ML-RPBE gives Sn₃MnO (130) in Cmcm an adsorption energy of H by RPBE of 0.02 eV.
an ML model of the study of adsorption in HSE06+D4 (starting from r2SCAN's structures) gives CsY₂AsTe₂ (10-11) in P-3m1 an adsorption energy of S by HSE06+D4 of -0.86 eV.
an ML model of the study of adsorption in HSE06+D4 (starting from r2SCAN's structures) predicts that U₃Ni₃Sb₄ (110) in I-43d has an adsorption energy of O by HSE06+D4 of -1.96 eV.
ML-RPBE gives Ca₂Hf₂Sc₃Al₈Ir₉ (100) in P2/m an adsorption energy of O by RPBE of -1.60 eV.
an ML model of the study of adsorption in HSE06+D4 (starting from r2SCAN's structures) gives Nb₅AlSn₂ (111) in I4/mcm an adsorption energy of H by HSE06+D4 of -1.44 eV.
ML-BEEF-vdW, on RPBE's structures gives BaWO₄ (001) in I4₁/a an adsorption energy of CO by BEEF-vdW of -0.22 eV.
ML-RPBE gives ordered Ba₀.₅Sr₀.₅Ni₂Si (0001) in P-6m2 an adsorption energy of CO by RPBE of -1.20 eV.
ML-RPBE predicts that YPd₂Ge (110) in Fm-3m has an adsorption energy of OOH by RPBE of 2.27 eV.
ML-RPBE predicts that MoGaGe (102) in Pnma has an adsorption energy of C by RPBE of 2.21 eV.
ML-BEEF-vdW, on RPBE's structures predicts that MnTaSe₂ (0001) in P-6m2 has an adsorption energy of S by BEEF-vdW of -1.02 eV.
an ML model of the study of adsorption in HSE06+D4 (starting from r2SCAN's structures) gives Zn₁₂ThSi₅O₂₄ (100) in P1 an adsorption energy of CO by HSE06+D4 of -0.59 eV.
ML-RPBE predicts that Y₃Mg₂Ni₂ (111) in Cmmm has an adsorption energy of N by RPBE of -1.53 eV.
ML-r²SCAN predicts that the (01-12) surface of Ca3Pd2 in R-3 has an adsorption energy of O by r2SCAN of -2.24 eV.
ML-RPBE predicts that ZrCl (100) in Fm-3m has an adsorption energy of H by RPBE of -0.21 eV.
an ML model of the study of adsorption in HSE06 (starting from r2SCAN+rVV10's structures) predicts that Rb₂ZnSnTe₄ (110) in I-42m has an adsorption energy of CO by HSE06 of -0.23 eV.
ML-RPBE predicts that Tm₄S₃ (221) in Pm-3m has an adsorption energy of H by RPBE of -0.80 eV.
ML-RPBE predicts that ScSb (100) in Fm-3m has an adsorption energy of N by RPBE of 0.63 eV.
ML-RPBE predicts that Sc₄ZnC₂S (21-30) in P-6m2 has an adsorption energy of O by RPBE of -2.48 eV.
an ML model of the study of adsorption in HSE06 (starting from r2SCAN's structures) gives the (021) surface of Sr2Al3Si4 in Cmce an adsorption energy of C by HSE06 of 2.68 eV.
ML-RPBE gives SnAsN (10-1) in P2₁/c an adsorption energy of H by RPBE of 0.17 eV.
an ML model of the study of adsorption in HSE06 (starting from r2SCAN's structures) predicts that Ni₂BeSi (110) in Fm-3m has an adsorption energy of HCOO by HSE06 of -1.85 eV.
ML-r²SCAN gives LaTb₃Al₂Rh₂ (111) in Fd-3m an adsorption energy of H2O by r2SCAN of -1.00 eV.
ML-RPBE gives ZrB₁₂ (110) in Fm-3m an adsorption energy of N by RPBE of -0.81 eV.
ML-r²SCAN predicts that the (111) surface of Ni2NbGa in Fm-3m has an adsorption energy of S by r2SCAN of -2.39 eV.
ML-r²SCAN predicts that Bi₆Mo₂W₁₂O₅₁ (011) in P2₁/c has an adsorption energy of F by r2SCAN of 1.39 eV.
ML-RPBE gives Tb₄MnZn₄Pt₃ (001) in Pmmn an adsorption energy of N by RPBE of -1.04 eV.
an ML model of the study of adsorption in HSE06 (starting from r2SCAN's structures) predicts that the (100) surface of CaV2O6·4H2O in P-1 has an adsorption energy of H by HSE06 of -0.30 eV.
ML-RPBE gives HfV₅N₆ (131) in C2/m an adsorption energy of CO by RPBE of -0.79 eV.
ML-r²SCAN gives Hf₅Ge₄ (21-30) in P6₃/mcm an adsorption energy of H by r2SCAN of -1.33 eV.
ML-r²SCAN gives Li₂Rh₂C (113) in P4/mmm an adsorption energy of H by r2SCAN of -0.86 eV.
ML-r²SCAN predicts that Ti₂Zn₃Ge₃ (10-10) in R32 has an adsorption energy of OOH by r2SCAN of 2.30 eV.
ML-RPBE gives Ta₃Te₂ (103) in I4/mmm an adsorption energy of OH by RPBE of -1.00 eV.